These calculated values have been blurred a little, so none is exact.

Property: pair binding energy (neutral pair from neutral constituents, positive if bound); system: Cd on Ga's site next to a vacancy of P in zinc-blende GaP (F-43m) (remark: v_P can rearrange into a lower defect); approximate DFT-HSE06 value: 2.4 eV.
Note that the approximate DFT-r2SCAN E(+2/+1) - E_VBM for the F–vacancy complex (F_C–V_C) in 4H-SiC (P6_3mc) is about 0.68 eV.
Checked the approximate DFT-HSE06 energy for As-site substitution in the second AlAs atomic layer with respect to the main interfacial site for N_As at the AlAs/GaAs(001) interface (1.56 x 10^14 cm^-2) and got about -0.01 eV.
Method: approximate DFT-r2SCAN; property: three-dimensional diffusion barrier (upper limit); structure: O hopping between interstitial positions in β-Si3N4 (q = 0); value: 1.80 eV.
In approximate r²SCAN (Ansatz, on a learned potential's structure, mesh ang: 32), the segregation energy per point defect associated with a Σ5(310) grain boundary in tungsten with boron segregated to interstitial site 1 is -4.77 eV.
Note that the approximate r²SCAN+rVV10 with HSE06 band edges band offset VBM(film) − VBM(substrate) for P-6m2 InSe(0001) on Pnma SrCaSn(100) is -1.27 eV.
For the band offset VBM(bottom layer) − VBM(top layer) for a vertical ZrSeS/HfS2 heterostructure of monolayers (remark: this method failed a lab check: barrier for holes), the approximate r²SCAN+rVV10 with HSE06 band edges value is -0.4 eV.
For In-doped Cu at 650 K, the approximate DFT-r2SCAN minimum segregation energy is -0.88 eV.
When the Ge0.40625Si0.59375–Ge heterointerface, coherently strained to (110)-oriented Ge is treated with approximate HSE06+SOC, the band offset VBM(first layer) − VBM(second layer) is -0.49 eV.
We consider Be on Ga's site next to Sc on Ga's site in wurtzite GaN (P63mc), for which the approximate DFT-HSE06 E_CBM - E(0/−1) is 2.84 eV.
For reference, the approximate DFT-r2SCAN energy of the highest-lying transition state in which the impurity atom moves for F migration by the vacancy mechanism in ZrO2 (P21/c, monoclinic, on O's site, paired with a vacancy of O, charge +1) is 2.11 eV.
As for the N–vacancy pair moving on the O sublattice in garnet Y3Al5O12 (q = -1) (remark: At the highest saddle the closed shell isn't the lowest electronic state), the energy of the highest-lying transition state in which the impurity atom moves with approximate DFT-HSE06 comes out at about 3.1 eV.
We report the approximate DFT-HSE06 impurity segregation energy (interface minus bulk Si0.75Ge0.25) for substitutional Al on Ge or Si sites at the Si0.75Ge0.25/Si(001) interface (1.69 x 10^14 cm^-2) (remark: the alloy is an ordered stand-in) as 0.10 eV.
Checked the approximate r²SCAN+rVV10 with HSE06 band edges band offset CBM(film) − CBM(substrate) for the tetragonal MgF2(100)/cubic Gd2O3(110) heterojunction (remark: 4f levels left out) and got about 0.59 eV.
The approximate DFT-HSE06 value of the pair binding energy (neutral pair from neutral constituents, positive if bound) for the Ti–Y complex (Ti_Hf–Y_Hf) in ordered Hf0.5Zr0.5O2 (Pc, alloy in an ordered configuration) is about 0.26 eV.
Turning to In for Si in plane 3 (site 1, with 4 Si as neighbours) at a contact of amorphous Ti0.50Si0.50 on Si, sample 11, the approximate r²SCAN (VASP, unrelaxed, k points: 4, spin orbit: False) segregation energy relative to the bulk amounts to about -0.49 eV.
[approximate DFT-r2SCAN] The pair binding energy (N_O (q = +4) + V_O (q = +2) -> (N_O-V_O) (q = +6), positive if bound) for the N–vacancy complex (N_O–V_O) in InGaZnO4 (P2/m, alloy in an ordered configuration) (remark: N_O–v_O(+6) may not be converged; N_O(+4) may not be converged) is -1.64 eV.
The approximate DFT-HSE06 result for the dopant energy in bulk In0.25Ga0.75As relative to bulk GaAs of C_As at the In0.25Ga0.75As/GaAs(001) interface (1.56 x 10^14 cm^-2) is about -0.08 eV.
